AlAs1−xSbx (x = 0.375)–ZnS1−xSex (x = 0.125) heterointerface, pseudomorphic on InP(001) / ML-HSE06+SOC / estimated bandgap of the first layer: 1.59 eV
Sn2AgAl2 (C2/m) / ML-r2SCAN / 400–700 nm absorption cross section per volume of a sphere in water in the small-particle limit: 7.94 μm²/μm³
Cu12 Ga1 Zn3 (P4/mmm) / ML-r2SCAN / current spin polarization: 23 %
Al3 Hf1 Rh2 Sb1 Zr2 (Amm2) / ML-r2SCAN / rms electron group velocity at E_F: 3.50 ×10⁵ m/s
Al1 Ir1 Mg1 Ti1 (F-43m), germanium dopant on an aluminum site (GeAl), at the allowed chemical potentials that minimize its formation energy / ML-r2SCAN with HSE06 band edges (remark: further charges may be stable) / E_f(q = 0, E_F = E_VBM): 1.89 eV
LaPt4Ga (P6/mmm) / ML-r2SCAN / rms electron group velocity at E_F: 5.41 ×10⁵ m/s
SrScBi (P63/mmc) / ML-PBEsol / D(E_F): 1.03 per eV per atom
Pt2In2Te5 (C2/m) / ML-HSE06 / estimated band-gap energy (incl. SOC): 0.00 eV
F4 K1 Sc1 (Cmcm) / ML-r2SCAN shifted to the HSE06 gap / α at 589 nm (direct transitions only): 0.0 per μm
MnTeSe2 (R-3m) / ML-r2SCAN / ρλ: 25.3 ×10⁻¹⁶ Ω m²
chalcopyrite-type BeSiP2 / ML-r2SCAN / glass limit of κ_lat: 1.73 W/m-K
H6 K2 O6 Ti1 (R-3), (10-11) face / ML-r2SCAN / estimated surface gap: 4.06 eV
Ho3PdO6 (P2/m), at 300 K / ML-r2SCAN / ρc_v: 2.59 MJ/(m³ K)
Na3 S3 Sb1 Se1 (R3c) / ML-r2SCAN+rVV10 / estimated band-gap energy (incl. SOC): 2.23 eV
Ca11Al14O32 (C2), C on O's site / ML-HSE06 (remark: further charges may be stable) / donor ionization energy (+1/0): 2.48 eV
Ge1 La2 Sb3 (Fmmm) / ML-r2SCAN / daylight transmittance of a 10 nm film: 26.0 %
Ba1 O6 Se1 W1 (P21/c) / ML-r2SCAN shifted to the HSE06 gap / refractive index at a wavelength of 589 nm: 2.02
Ba8 Ga2 Pt1 (P21/c) / ML-r2SCAN+rVV10 / E_coh per atom: 3.01 eV/atom
As1 Li4 O6 Ta1 (C2) / ML-r2SCAN+U / magnetic moment: 0.000 μ_B/atom
BaCuAgSb2 (P4/nmm) / ML-r2SCAN+rVV10 / estimated band-gap energy (incl. SOC): 0.00 eV
Fe1 In1 Te2 (P21/m) / ML-r2SCAN+rVV10 / ρλ: 65 ×10⁻¹⁶ Ω m²
S1 Se2 (P2/c) / ML-r2SCAN+SOC / valence-band spin splitting: 0.00 meV
Na (110) (Im-3m)/CuGaS2 (101) (I-42d) interface / ML-r2SCAN+rVV10 / potential step due to the interface dipole: -1.69 eV
glassy Ca–Hf–O (44.9 at.% Ca, 3.4 at.% Hf and 51.7 at.% O) / ML-r2SCAN with HSE06's shift (remark: a learned potential made the glass; this method failed a lab check) / refractive index (633 nm): 1.869